A fitted model's guesses for real and hypothetical materials (not first-principles results):

melt-quenched amorphous Si0.95B0.05O1.32N0.44
functional: ML-r2SCAN+rVV10
remark: a learned potential made the glass
formation energy: -2.4 eV/atom

a-Ni40W23Na12B25 (at.%)
functional: ML-DFT (r2SCAN)
remark: a learned potential made the glass
formation energy: 0.1 eV/atom